Machine-learning estimates, not calculations

C2/m Ni3Sn4(20-1) on P4mm PbTiO3(100)
functional: ML-r2SCAN+rVV10
remark: this method failed a lab check: work of separation
work of separation W_sep: 0.92 J m⁻²

Mg(0001) coating on HfO₂(001) (baddeleyite type)
functional: ML-r2SCAN+rVV10
remark: this method failed a lab check: a work of adhesion's change between two substrates
work of separation W_sep: 1.12 J m⁻²

P63/mmc Sr(0001) on R-3m KLaO2(10-14)
functional: ML-r2SCAN+rVV10
remark: this method failed a lab check: work of separation
work of separation W_sep: 0.42 J m⁻²

LaGa₂(0001) on a ScGe₂(010) substrate
functional: ML-r2SCAN+rVV10
work of separation W_sep: 2.79 J m⁻²

Cmc21 MoP2(111) on Fdd2 Au2O3(100)
functional: ML-r2SCAN+rVV10
remark: this method failed a lab check: work of separation
work of separation W_sep: 2.68 J m⁻²

Al(111) on a PtGe(011) substrate
functional: ML-r2SCAN+rVV10
work of separation W_sep: 1.92 J m⁻²

Ti₈C₅(011̄2) on a NiMnSb(100) substrate
functional: ML-r2SCAN+rVV10
work of separation W_sep: 3.52 J m⁻²

Im-3m Fe(110) on Fm-3m SrSe(100)
functional: ML-r2SCAN+rVV10
remark: this method failed a lab check: work of separation
work of separation W_sep: 1.04 J m⁻²

ScRh₃(100) on a Cr₅B₃(001) substrate
functional: ML-r2SCAN+rVV10
work of separation W_sep: 6.22 J m⁻²

NbRuSb(110) on a La₂Zr₂O₇(110) substrate
functional: ML-r2SCAN+rVV10
work of separation W_sep: 1.26 J m⁻²

Au(111) coating on anti-rutile-type Ti₂N(110)
functional: ML-r2SCAN+rVV10
remark: this method has passed no lab check, and failed one on pairs that react
work of separation W_sep: 3.34 J m⁻²

Fm-3m LaTe(100) on C2/m Y2Si2O7(010)
functional: ML-r2SCAN+rVV10
remark: this method failed a lab check: work of separation
work of separation W_sep: 0.82 J m⁻²

Ta₂Ni(110) on a Zr(0001) substrate
functional: ML-r2SCAN+rVV10
work of separation W_sep: 4.58 J m⁻²

Fm-3m Pt(110) on C2/m Sb2AsS2(20-1)
functional: ML-r2SCAN+rVV10
remark: this method failed a lab check: work of separation
work of separation W_sep: 2.38 J m⁻²

HfTe₂(0001) on an Os(0001) substrate
functional: ML-r2SCAN+rVV10
work of separation W_sep: 1.28 J m⁻²

AlB2-type YSi₂(101̄0) on a β-W(100) substrate
functional: ML-r2SCAN+rVV10
work of separation W_sep: 4.18 J m⁻²

NiSi(111) on an AuSn(0001) substrate
functional: ML-r2SCAN+rVV10
work of separation W_sep: 2.54 J m⁻²

Pnma TiSi(210) on I4/m Nb4N5(001)
functional: ML-r2SCAN+rVV10
work of separation W_sep: 1.87 J m⁻²

ScNi₂(100) on an YNi₂(100) substrate
functional: ML-r2SCAN+rVV10
work of separation W_sep: 4.34 J m⁻²

KO(010) on a CdZnTe₂(100) [zincblende (110)] substrate
functional: ML-r2SCAN+rVV10
work of separation W_sep: 0.32 J m⁻²

Cmcm SrSn(001) on Pm-3m ScAl3(110)
functional: ML-r2SCAN+rVV10
work of separation W_sep: 1.38 J m⁻²

BaAgP(0001) on a MgTe(101̄0) substrate
functional: ML-r2SCAN+rVV10
work of separation W_sep: 0.96 J m⁻²

Li(100) on a Gd₃NbO₇(111) substrate
functional: ML-r2SCAN+rVV10
remark: this method failed a lab check: work of separation
work of separation W_sep: 1.71 J m⁻²

Sc₃InN(110) on a RuTe₂(100) substrate
functional: ML-r2SCAN+rVV10
remark: this method failed a lab check: work of separation
work of separation W_sep: 2.38 J m⁻²